We used a machine-learned model to estimate what the named method would give for every value below; these are not calculations or measurements. Some random noise has been added.

Estimated relaxed separation work for the Pt(111)/corundum-type Al2O3(0001) junction incorporating 3.8e14 atoms/cm² of N (remark: this method failed a lab check: a work of adhesion's change between two substrates) (estimated r2SCAN+rVV10): 1.0 J/m2.
Question: For an overlayer of Ru(0001) on spinel-type MgGa2O4(001) with C at 0.19 monolayer coverage at the buried interface (remark: this method failed a lab check: a work of adhesion's change between two substrates), what is the impurity-modified work of separation in estimated r2SCAN+rVV10? Answer: about 0.9 J/m².
Property: relaxed work of adhesion; system: the Ru(0001)-on-Si-ended La2SiO5(010) (X1 oxyorthosilicate structure) interface carrying 3.2 N atoms per square nanometre (remark: this method failed a lab check: a work of adhesion's change between two substrates); estimated r2SCAN+rVV10 value: 0.86 J/m2.
The estimated r2SCAN data give the separation energy per unit area (after relaxation, impurity kept on the side that minimizes the energy) for the Sr(111)/TaN-ended ε-Fe2N-type Ta2N(-12-11) interface with 4.9 atoms of B per square nanometre (remark: not checked against measurements) as 2.33 J/m².
Note that the estimated r2SCAN work of separation (relaxed separated slabs minus the joined interface, per unit area, with the impurity on its preferred side) for the Pd(111)/PdCoO2(01-12) (delafossite structure) boundary decorated with 1.9 atoms/nm² of B (remark: not checked against measurements) is about 1.7 J/m².
Going by estimated r2SCAN, the relaxed work of separation (impurity left on the energetically preferred surface) for a film of La(111) on B-ended CuAl2-type Ta2B(001) with O at 1.75 monolayer coverage at the interface (remark: not checked against measurements) should be 1.8 J/m².
Our estimated r2SCAN estimate of the relaxed interfacial work of separation for the TiN(001)/fluorite-type ThO2(111) boundary decorated with C at an areal density of 3.2 nm^-2 (remark: not checked against measurements) is about 0.4 J/m².
Q: What is the estimated r2SCAN+rVV10 work of separation for a layer of Al3Sc(111) on a substrate of MgF2(110) (rutile structure) with O at 0.88 monolayer coverage sandwiched between them (remark: this method failed a lab check: a work of adhesion's change between two substrates)? A: 0.7 J/m2.
Estimated r2SCAN+rVV10 | the Ni(111)/spinel-type ZnAl2O4(001) interface after the addition of 0.33 ML of C (remark: this method failed a lab check: a work of adhesion's change between two substrates) | relaxed interfacial work of separation | 1.3 J/m²
Property: relaxed work of separation; system: Cu(111)/B-ended CuAl2-type Mo2B(001) with 4.9 S atoms per square nanometre between film and substrate (remark: not checked against measurements); estimated r2SCAN value: about 1.10 J/m².
The predicted relaxed interfacial work of separation for Ba(110) on Co2Si-type Ni2Si(100) with F at 11.6 atoms per nm² trapped beneath the film (remark: not checked against measurements), using estimated r2SCAN, is 1.7 J/m².
The estimated r2SCAN+rVV10 result for the relaxed work of separation (impurity left on the energetically preferred surface) of the Be(0001)/MoB2(10-14) (rhombohedral MoB2 structure) stack with O at a dose of 4.3e14 cm^-2 between the layers (remark: this method has passed no lab check, and failed one on pairs that react) is 2.4 J/m².
For the relaxed work of separation (impurity left on the energetically preferred surface) of Ag(001) bonded to anti-rutile-type Ti2N(101) with B impurities at 4.7e14 cm⁻² in between (remark: not checked against measurements), estimated r2SCAN yields 2.1 J/m2.
Estimated r2SCAN work of separation (relaxed, with the impurity staying on whichever surface gives the lower energy) for RuAl(110) on Y-ended aluminium diboride-type YB2(11-21) with 1/2 ML of Cl trapped beneath the film (remark: not checked against measurements): about 0.3 J/m2.
The relaxed interfacial work of separation for the Cu(111)/MgF2(110) (rutile structure) interface with Mn at 1/4 monolayer coverage (remark: this method failed a lab check: a work of adhesion's change between two substrates), according to estimated r2SCAN+rVV10, is about 0.89 J/m².
Our estimated r2SCAN+rVV10 estimate of the relaxed separation work for Ru(0001) bonded to β-YF3-type YF3(001) with 8.0e14 atoms/cm² of Cl in between (remark: this method failed a lab check: a work of adhesion's change between two substrates) is 0.5 J/m2.
